{"formula": "two-layer MoNBr3", "xc": "ML-r2SCAN+rVV10", "remark": "this method failed a lab check", "work of separation [J/m²]": 0.184}
{"formula": "bilayer CrAsS4", "xc": "ML-r2SCAN+rVV10", "remark": "this method failed a lab check", "work of separation [J/m²]": 0.263}